# Learned estimates of DFT results for known or invented materials (not calculations)

ML-HSE06 predicts that Ga₂ZnS₄ [Fd3̄m] has a predicted E_g of 2.39 eV. ML-r2SCAN, quasi-harmonic to first order gives SrLa2Ir [R3m] an average linear CTE at 300 K (r2SCAN) of 12.3 ppm/K. ML-PBEsol predicts that the (110) facet of Cr₁₁Se₁₆ [P1̄] has a surface energy σ of 0.60 J/m2. ML-r2SCAN with HSE06's shift gives amorphous Al52B31Si17 oxynitride with 50% N (remark: a learned potential made the glass; this method failed a lab check) a predicted optical gap E_opt from Tauc extrapolation of 4.91 eV. ML-r2SCAN+rVV10 with HSE06 band edges predicts that 1L MoSSe (Se side down) on a PdBi₂ electrode (remark: this method failed a lab check) has an n-type Schottky barrier of 0.51 eV. ML-r2SCAN gives Ta₂AlC/AlN(101̄0) an interfacial energy per unit area (γ_int) of 2.02 J/m2. ML-r2SCAN gives Ag₃NaB₄O₈ [P2₁/c] a shear modulus μ of 21.9 GPa. ML-r2SCAN gives Cs2Sn3HgSe4S2 [I-42m] a shear modulus μ of 7.5 GPa. ML-r2SCAN+rVV10 with HSE06 band edges gives 1L InSe on a TaN(110) electrode (remark: this method failed a lab check) an n-type Schottky barrier of 0.99 eV. ML-r2SCAN+rVV10 with HSE06 band edges predicts that P-3m1 HfS2(0001) on R-3m BaNiF6(11-20) has an E_v(HfS₂) - E_v(BaNiF₆) of 3.23 eV. ML-r2SCAN+rVV10 predicts that hcp Tl(0001) with a cubic Ca(100) overlayer, fit 4 (remark: this method failed a lab check) has an ideal work of separation (W_sep) of 1.31 J/m2. ML-HSE06+SOC predicts that the In₀.₀₆₂₅Al₀.₁₂₅Ga₀.₈₁₂₅N/Al₀.₈₇₅Ga₀.₁₂₅N heterojunction on a (0001) Al₀.₀₆₂₅Ga₀.₉₃₇₅N substrate (remark: this method failed a lab check) has an E_c(Al₀.₈₇₅Ga₀.₁₂₅N) - E_c(In₀.₀₆₂₅Al₀.₁₂₅Ga₀.₈₁₂₅N) of 1.17 eV.